Formula  Space group  Method  Hole effective mass m_h* [m_e]
Al₃O₃N  R3̄m  ML-r2SCAN  1.99
P₁₀H₁₁NO₂  P2  ML-r2SCAN+rVV10  3.6
KNaUBr6  Pm  ML-r2SCAN+U+rVV10  15.4
PuNaCsCl₆  P1  ML-r2SCAN+U+rVV10  12.6
Pb₃SI₃Br  P2₁/m  ML-r2SCAN+rVV10  1.24
cesium tetrabromothallate(III)  C2/m  ML-r2SCAN+rVV10  2.51
Ta₂CeSr₂N₆  I4/mmm  ML-r2SCAN  0.83
Na2TiI6  P-421c  ML-r2SCAN+rVV10  1.39
Bi₄SnZrS₈  Pnma  ML-r2SCAN+rVV10  1.33
Co₃Tl₃Mn₂PaTe₉  Pca2₁  ML-r2SCAN+rVV10  1.57
Ag3F8  P21/c  ML-r2SCAN  12.9
cubic double perovskite BYNO  -  ML-r2SCAN  2.27
AuBrClF₆  Cm  ML-r2SCAN+rVV10  5.6
InMg₂AgS₄  I4̄2m  ML-r2SCAN+rVV10  1.85
Au₂HgZn₃F₁₆  P1̄  ML-r2SCAN+U  7.2
K₂H₅C₆BrF₄  P3̄  ML-r2SCAN+rVV10  5.3
CuSc4VSe8  F-43m  ML-r2SCAN  1.53
P₉H₆Cu₃O₉  P2₁/m  ML-r2SCAN+rVV10  1.66
Cr₂ZnMgP₄O₁₄  P1̄  ML-r2SCAN+U  20.9
InCSeO3F3  P-1  ML-r2SCAN+rVV10  3.9
NpLi₂Rb₃Cl₉  P3̄m1  ML-r2SCAN+rVV10  8.6
Tl₈PaNp₃I₁₆Br₈  C2/m  ML-r2SCAN+rVV10  10.7
CaSi₂P₆  Cmc2₁  ML-r2SCAN  0.94
C₆H₈F₅NS  P1̄  ML-r2SCAN+rVV10  9.0
NiMg₂Lu₃F₁₅  I4̄m2  ML-r2SCAN  26.1
CdTi₂O₁₀As₂  Fdd2  ML-r2SCAN  4.3
KNiGaF6  P312  ML-r2SCAN+U  40
C₁₅H₁₄N₃O₂Pb  P1̄  ML-r2SCAN+rVV10  7.3
U2B2O8(SeO3)  P-1  ML-r2SCAN  5.0
CrPdAgO₄  P4₁22  ML-r2SCAN+rVV10  5.7
Nd₂Xe₅F₄₆P₆  C2/m  ML-r2SCAN+rVV10  21.1
Bi₂OSe₂  Cc  ML-r2SCAN  0.77